Within ML-r²SCAN+rVV10, Y5PbS5 (space group C2/m) is found to have an absorptive part of the interband relative permittivity at 5 eV of 5.59.

Within ML-r²SCAN shifted to the HSE06 gap, Sr3MnSiGeO8 (space group C2/c, No. 15) is found to have a zero-frequency electronic refractive index of 1.80.